# Learned estimates of DFT results for materials that may not exist (not calculations)

Calculations on the (001) face of tetragonal Rb₂Be₄SiAs₂ (I4/mmm) with ML-DFT (r2SCAN) yield an E_vac − E_VBM of 1.21 eV.
With ML-r2SCAN+rVV10, we obtain for the (100) face of orthorhombic Rb₂S₃ (Cmc2₁) an E_vac − E_VBM of 4.32 eV.
Calculations on the (001) face of monoclinic LaBiOTe₂ (P2₁/m) with ML-r2SCAN+D4 yield an E_vac − E_VBM of 5.36 eV.
With ML-DFT (r2SCAN), we obtain for the (010) surface of CaAl2Si2O8 (C2/c) an E_vac − E_VBM of 6.74 eV.
Calculations on the (0001) face of rhombohedral TbCu₃S₃ (R3̄) with ML-DFT (r2SCAN) (remark: 4f levels left out) yield an E_vac − E_VBM of 4.98 eV.
Calculations on the (301̄) face of monoclinic MgIn₂S₄ (P2/m) with ML-r2SCAN+rVV10 yield an E_vac − E_VBM of 6.35 eV.
Calculations on the (101) face of monoclinic Pd₁₂O₆BrCl₁₁ (P2₁) with ML-DFT (r2SCAN) yield an E_vac − E_VBM of 6.23 eV.
Calculations on the (20-1) surface of Cs2BeGeSe4 (C2/c) with ML-r2SCAN+rVV10 yield an E_vac − E_VBM of 4.27 eV.
With ML-r2SCAN+rVV10, we obtain for the (103) face of monoclinic KBa₄Sr₃Bi₃Te₃ (P2₁/m) an E_vac − E_VBM of 3.24 eV.
With ML-r2SCAN+rVV10, we obtain for the (131̄) face of monoclinic Sr₃MoN₄ (C2/c) an E_vac − E_VBM of 2.75 eV.
With ML-DFT (r2SCAN), we obtain for the (0001) face of rhombohedral PbHfO₃ (R3̄c) an E_vac − E_VBM of 5.11 eV.
With ML-r2SCAN+U, we obtain for the (100) face of monoclinic Bi₂O₂(SO₃) (P2₁/c) an E_vac − E_VBM of 6.14 eV.
Calculations on the (0001) face of rhombohedral MgSi₂N₂ (R3̄m) with ML-DFT (r2SCAN) yield an E_vac − E_VBM of 5.07 eV.
With ML-r2SCAN+rVV10, we obtain for the (0001) surface of SrIF (R-3m) an E_vac − E_VBM of 6.92 eV.
Calculations on the (110) surface of Ni3V2O8 (Cmce) with ML-r2SCAN+U+rVV10 yield an E_vac − E_VBM of 7.41 eV.
With ML-r2SCAN+U+rVV10, we obtain for the (101̄) face of monoclinic BaSrFeWO₆ (Cm) an E_vac − E_VBM of 3.96 eV.
Calculations on the (311̄) face of monoclinic Mg₂Sc₂Te₅ (C2/c) with ML-DFT (r2SCAN) yield an E_vac − E_VBM of 5.30 eV.
Calculations on the (11-1) surface of YbNbO4 (C2/c) with ML-DFT (r2SCAN) yield an E_vac − E_VBM of 6.35 eV.
Calculations on the (001) surface of AlZnGaO4 (Cm) with ML-DFT (r2SCAN) yield an E_vac − E_VBM of 6.96 eV.
Calculations on the (001) face of monoclinic Na₂Cd₃S₆ (C2) with ML-r2SCAN+rVV10 yield an E_vac − E_VBM of 4.06 eV.
With ML-r2SCAN+rVV10, we obtain for the (120) face of orthorhombic CsVO₃ (Pbcm) an E_vac − E_VBM of 6.69 eV.
With ML-r2SCAN+rVV10, we obtain for the (100) surface of In2Te2Se (I41md) an E_vac − E_VBM of 5.49 eV.
Calculations on the (101) surface of Zn2CoBiP2Se8 (P1) with ML-r2SCAN+rVV10 yield an E_vac − E_VBM of 5.48 eV.
Calculations on the (112̄0) face of rhombohedral BeFeSiO₄ (R3) with ML-r2SCAN+U yield an E_vac − E_VBM of 5.48 eV.